Machine-learning estimates for possibly hypothetical materials:

When monoclinic Br6CaMn2 (C2/m) is calculated with ML-r2SCAN+U+rVV10, the mean electron mass is 1.79 electron masses.
When orthorhombic AlPr3Te2 (Cmc2_1) is calculated with ML-DFT-PBEsol, the shear modulus is 28.2 GPa.